Machine-learning estimates for known or invented materials

When potassium zirconium nitride (KZr4N5) [Cm] is calculated with ML-r2SCAN, the density is 5.8 g/cm³.
We ran ML-r2SCAN on Ca2La2O2Te3 [C2/m] and found that its density is 5.2 g/cm³.